Estimates, from a fitted model

compound | ML-estimated melting point [K]
Mn$_{12}$Cl$_5$ = 1226
GaCu = 760
LuCu = 1352
GdPt$_5$ = 2229
La4GaSbS9 = 1521
Al3Pd8 = 1597
Ba$_3$Sn$_2$Te$_5$ = 1275
CaSnS$_3$ = 1198
Ba$_3$As$_2$S$_8$ [P2$_1$3] = 1276
Cs$_3$Ga$_2$Br$_9$ = 702
SnH$_2$ = 299
NaPPbSe$_4$ = 831
Cs$_2$SeI$_6$ = 714
Na3ErGa2Br6Cl6 = 601
RbGaBr4 = 583
Cs₁₁Ho₃RuCl₂₄ = 920
ScBe$_{13}$ = 1812
TiAgF$_5$ [C2/c] = 676
diiron triselenide = 1050
Nd$_2$Pt$_2$O$_5$ = 2005
S$_6$Co$_7$ = 1490
selenium(IV) fluoride = 250
HoAl$_2$AsP$_2$ = 1808
Sr$_6$Er$_4$Pt$_4$Se$_{19}$S = 1372
In$_2$Pd = 1073
K2NaTb5Ag6Se12 = 1288
Cs$_3$EuBr$_6$ = 927
MgCd$_2$I$_6$ = 748
caesium hexachlororuthenate(IV) = 750
CrNi$_3$ = 1582
AgInW$_4$Se$_8$ [F$\bar{4}$3m] = 1462
Nd$_6$InCo$_2$ = 960